Surrogate-model predictions

ordered zincblende Si₀.₅Ge₀.₅, Nb hopping between interstitial positions, net charge 0 by ML-HSE06 -> migration barrier 2.1 eV
3C-SiC, C-vacancy-assisted migration of C-site H, singly positive by estimated r²SCAN -> migration barrier 3.01 eV
corundum Al₂O₃, Pd hopping between interstitial positions, singly positive by ML-estimated r²SCAN -> migration barrier 1.95 eV
MgO (space group Fm-3m), Cl migration by the interstitial mechanism, rock-salt, charge -1 by ML-estimated r²SCAN -> migration barrier 1.63 eV